Estimates, from a fitted model

ML-estimated linear thermal expansion coefficient [10⁻⁶/K]:
Pnma BeGa2O4 7.8
SrCr2S4 10.8
RbYb(MoO4)2 11.7
Fm-3c SmS1.95Be11.05 8.8
Be3Ga2Ge6O18 1.1
V0.7Mo0.3 7.7
Ba2LuNbO6 7.5
RbYbW2S8 16.3
In5Si2Ag5Te8S6 10.1
NaH2Cl3 38.2
LaBi2.4Pb0.6 16.0
SrBe13 9.8
TlAgS2 7.5
cobalt(III) chloride 24.2
P8S7.695Te0.405 22.9
arsenic trifluoride 36.2